Output of a DFT surrogate.

[ML-r²SCAN] RuCo3Ga4 (No. 47): hydrostatic bulk modulus = 183 GPa
[ML-r2SCAN+U+rVV10] NaTl7Fe8Br3Cl21 (No. 62): hydrostatic bulk modulus = 27 GPa
[ML-r²SCAN] Al2GaGeRu3 (No. 146): hydrostatic bulk modulus = 196 GPa
[ML-r²SCAN] BaPt5Cu2 (Immm): hydrostatic bulk modulus = 147 GPa
[ML-r²SCAN] Ba3Cu2 (No. 167): hydrostatic bulk modulus = 16 GPa
[ML-r²SCAN] AgCaSb (No. 39): hydrostatic bulk modulus = 53 GPa
[ML-r²SCAN] LiScGeO4 (No. 62): hydrostatic bulk modulus = 103 GPa
[ML-r²SCAN] CrMo3As4Ir4O24 (No. 2): hydrostatic bulk modulus = 110 GPa
[ML-r²SCAN] CaMo4 (No. 87): hydrostatic bulk modulus = 120 GPa
[ML-r²SCAN] Hf9V3Ga4Ru16 (P-62m): hydrostatic bulk modulus = 221 GPa
[ML-r²SCAN] Mg6SbO8 (No. 225): hydrostatic bulk modulus = 133 GPa
[ML-r²SCAN] Zn2MnTiN4 (No. 10): hydrostatic bulk modulus = 219 GPa
[ML-r2SCAN+rVV10] Dy(OH)2Br (No. 113): hydrostatic bulk modulus = 48 GPa
[ML-r²SCAN] HoSc3Se (No. 57): hydrostatic bulk modulus = 63 GPa
[ML-r²SCAN] YAgS2 (No. 113): hydrostatic bulk modulus = 70 GPa
[ML-r2SCAN+rVV10] SrLa2Sb2 (P4/mbm): hydrostatic bulk modulus = 50 GPa
[ML-r²SCAN] Hf4FePd (P4/mcc): hydrostatic bulk modulus = 126 GPa
[ML-r²SCAN] Sr3Te4O11 (P-3): hydrostatic bulk modulus = 39 GPa
[ML-r²SCAN] SrCu3Ti4O12 (Im-3): hydrostatic bulk modulus = 230 GPa
[ML-r²SCAN] SrCa2F6 (I4/mmm): hydrostatic bulk modulus = 85 GPa
[ML-r²SCAN] LaFeSbN (P4/nmm): hydrostatic bulk modulus = 74 GPa
[ML-r²SCAN] Ti3Cu4Ge2 (P-62m): hydrostatic bulk modulus = 151 GPa
[ML-r2SCAN+rVV10] Sn2Te3 (No. 162): hydrostatic bulk modulus = 29 GPa
[ML-r²SCAN] TiRuGaAl (No. 119): hydrostatic bulk modulus = 169 GPa